These calculated values have been blurred a little, so none is exact.

According to approximate r²SCAN with HSE06 band edges, the hole barrier height for Ca2N on GaN(000-1) (remark: this method failed its lab check) equals about 0.2 eV.
Approximate r2SCAN predicts the ε(+3/+2) − E$_{v}$ for the ($\mathrm{Hf_{Ga}}$–$\mathrm{N_{O}}$) defect complex in beta-gallium(III) oxide (C2/m) to be 0.29 eV.
For the pair binding energy (neutral defects, positive = bound) of C on O's site next to Mo on In's site in bixbyite In2O3 (Ia-3) (remark: a level of C_O–Mo_In may be missing), approximate HSE06 yields 2.1 eV.
Property: pair binding energy (neutral defects, positive = bound); system: the ($\mathrm{Al_{Ga}}$–$\mathrm{Li_{i}}$) defect complex in wurtzite gallium(III) nitride; approximate HSE06 value: -0.05 eV.
Going by approximate r2SCAN, the shift in band alignment of Si$_{0.75}$Ge$_{0.25}$ with respect to silicon for Si$_{0.75}$Ge$_{0.25}$ on (001) Si with Pb substitution for either Ge or Si at the interface (1.69×10¹⁴ atoms/cm²) (remark: the alloy is an ordered stand-in) should be 0.0 eV.
The predicted E(dopant in In$_{0.5}$Ga$_{0.5}$As) − E(dopant in InP) for Cd in place of Ga or In at the interface of In0.5Ga0.5As on InP(001) (1.43×10¹⁴ per cm²), using approximate HSE06, is -0.3 eV.
The value we adopt for the approximate r²SCAN+rVV10 with HSE06 band edges hole barrier from the bottom layer into the top layer of CF/MgBr$_{2}$ bilayer (remark: this method failed a lab check: barrier for holes) is about 0.8 eV.
Approximate HSE06 metastable ε(0/-1) − E$_{v}$ for the ($\mathrm{Si_{B}}$–$\mathrm{Si_{B}}$) defect complex in hexagonal boron nitride: 5.0 eV.
Note on the ($\mathrm{La_{Ca}}$–$\mathrm{Na_{Ca}}$) defect complex in cubic calcium fluoride: pair binding energy ($\mathrm{La_{Ca}}^{•}$ + $\mathrm{Na_{Ca}}$′ -> ($\mathrm{La_{Ca}}$-$\mathrm{Na_{Ca}}$)$^{×}$, positive = bound) with approximate r2SCAN is about 0.6 eV.
